ML-DFT (r2SCAN) predicts that TiWPd6 in P4_2/m has an average interband contribution to Im(ε) in the 800–2500 nm range of 39. ML-DFT (r2SCAN) gives GdMg2Os in Fm-3m an average interband contribution to Im(ε) in the 800–2500 nm range of 26. ML-DFT (r2SCAN) predicts that Ba4NiAg8As6Au in P4/mmm has an average interband contribution to Im(ε) in the 800–2500 nm range of 15. ML-DFT (r2SCAN) predicts that Ta2Ti2CoN in P4/mcc has an average interband contribution to Im(ε) in the 800–2500 nm range of 39. ML-DFT (r2SCAN) predicts that CaCe2YRu in P4/mmm has an average interband contribution to Im(ε) in the 800–2500 nm range of 37. ML-DFT (r2SCAN) gives Ba5Si6Rh12Au18N4 in C2 an average interband contribution to Im(ε) in the 800–2500 nm range of 33. ML-DFT (r2SCAN) gives Ba3Ta2Ag5F2 in I4/mmm an average interband contribution to Im(ε) in the 800–2500 nm range of 18. ML-DFT (r2SCAN) predicts that Ca4La8Y3In15 in P-4 has an average interband contribution to Im(ε) in the 800–2500 nm range of 37. ML-r²SCAN+U+rVV10 predicts that Ba2Nb2O5 in Cmmm has an average interband contribution to Im(ε) in the 800–2500 nm range of 9. ML-r²SCAN+rVV10 gives AuSn2Ga in R-3m an average interband contribution to Im(ε) in the 800–2500 nm range of 65. ML-DFT (r2SCAN) predicts that La2Ni4InSb3 in P-4m2 has an average interband contribution to Im(ε) in the 800–2500 nm range of 22. ML-DFT (r2SCAN) gives La2Pd3Ga5 in P-4m2 an average interband contribution to Im(ε) in the 800–2500 nm range of 42. ML-DFT (r2SCAN) gives La3Sc3Ir2Au in P-62m an average interband contribution to Im(ε) in the 800–2500 nm range of 42. ML-DFT (r2SCAN) gives TaCo12Ge3 in P4/mmm an average interband contribution to Im(ε) in the 800–2500 nm range of 45. ML-DFT (r2SCAN) predicts that Co3Al in Pmmn has an average interband contribution to Im(ε) in the 800–2500 nm range of 41. ML-DFT (r2SCAN) gives HfScTi2Si2Ru2 in Cmcm an average interband contribution to Im(ε) in the 800–2500 nm range of 31. ML-r²SCAN+rVV10 gives Sn3Ir2Au5SO7 in P4/mmm an average interband contribution to Im(ε) in the 800–2500 nm range of 7. ML-DFT (r2SCAN) predicts that CuNiTe3 in P3m1 has an average interband contribution to Im(ε) in the 800–2500 nm range of 49. ML-DFT (r2SCAN) predicts that LaCuGa4 in Cmce has an average interband contribution to Im(ε) in the 800–2500 nm range of 57. ML-DFT (r2SCAN) gives LaAg2GeSi in I4mm an average interband contribution to Im(ε) in the 800–2500 nm range of 24. ML-DFT (r2SCAN) gives Pd6PbTe2 in I4mm an average interband contribution to Im(ε) in the 800–2500 nm range of 44. ML-DFT (r2SCAN) predicts that Sc11Al9CoIr in Pm has an average interband contribution to Im(ε) in the 800–2500 nm range of 38. ML-DFT (r2SCAN) predicts that PbPdIn6 in P4/mmm has an average interband contribution to Im(ε) in the 800–2500 nm range of 61. ML-DFT (r2SCAN) gives La2Sc7Zn3In4 in P2/c an average interband contribution to Im(ε) in the 800–2500 nm range of 37.